## orthorhombic Zr10Ti2Cr5Co3Ag10Ir10 (space group Cmm2)
ML-r2SCAN results
C_abs/V of a small sphere in water (700–1350 nm): 4.26 μm²/μm³

## tetragonal BaY6Mg2 (space group P4/mmm)
ML-r2SCAN results
C_abs/V of a small sphere in water (700–1350 nm): 6.60 μm²/μm³

## tetragonal Pd9Pt2Bi (space group P4/mmm)
ML-r2SCAN results
C_abs/V of a small sphere in water (700–1350 nm): 3.07 μm²/μm³

## tetragonal TaSiAs (space group P4/nmm)
ML-r2SCAN results
C_abs/V of a small sphere in water (700–1350 nm): 3.77 μm²/μm³

## orthorhombic Ta2VGe6 (space group C222)
ML-r2SCAN results
C_abs/V of a small sphere in water (700–1350 nm): 3.02 μm²/μm³

## hexagonal Sc3Tc2IrIn3 (space group P-62m)
ML-r2SCAN results
C_abs/V of a small sphere in water (700–1350 nm): 5.57 μm²/μm³

## Ca2MgPtO6 (space group C2/m)
ML-r2SCAN results
C_abs/V of a small sphere in water (700–1350 nm): 13.2 μm²/μm³

## hexagonal Sr3Mn6Bi3Au25 (space group P6_3mc)
ML-r2SCAN results
C_abs/V of a small sphere in water (700–1350 nm): 4.36 μm²/μm³

## Hf3RuSi3 (space group C2/m)
ML-r2SCAN results
C_abs/V of a small sphere in water (700–1350 nm): 5.26 μm²/μm³

## monoclinic Sr2NiSn (space group P2_1/m)
ML-r2SCAN results
C_abs/V of a small sphere in water (700–1350 nm): 6.68 μm²/μm³

## monoclinic Lu6CoGe3O5 (space group Cm)
ML-r2SCAN results
C_abs/V of a small sphere in water (700–1350 nm): 5.52 μm²/μm³

## orthorhombic Ni2Al2Ge (space group Pmmn)
ML-r2SCAN results
C_abs/V of a small sphere in water (700–1350 nm): 6.74 μm²/μm³

## Sb2Pt2Zn (space group Immm)
ML-r2SCAN results
C_abs/V of a small sphere in water (700–1350 nm): 4.52 μm²/μm³

## FeSi2Pt (space group I-4m2)
ML-r2SCAN results
C_abs/V of a small sphere in water (700–1350 nm): 3.86 μm²/μm³

## orthorhombic Ca3Rh (space group Pnma)
ML-r2SCAN results
C_abs/V of a small sphere in water (700–1350 nm): 7.40 μm²/μm³

## tetragonal Ca2MgTa4Ga3 (space group P-4m2)
ML-r2SCAN results
C_abs/V of a small sphere in water (700–1350 nm): 5.28 μm²/μm³